Properties predicted by machine learning for materials that may not exist:

ML-DFT (r2SCAN) run on Na5InW4O16 [I41/a] finished: volumetric mass density = 5.42 g/cm^3
ML-DFT (r2SCAN) run on InNi12C2 [Cm] finished: cV(298 K) = 0.390 J/g·K